Surrogate-model predictions

ML-estimated HSE06 predicts that phosphorus at a lanthanum site next to silicon replacing a lanthanum atom in rhombohedral LaAlO3 has a pair binding energy at total charge +1 of 1.16 eV.
ML-HSE06 gives the P_O-Zr_Si complex in Si2N2O in Cmc21 a binding energy (positive if they attract) (P_O(+2) + Zr_Si(0) + 2 h⁺ → P_O–Zr_Si(+4)) of 2.26 eV.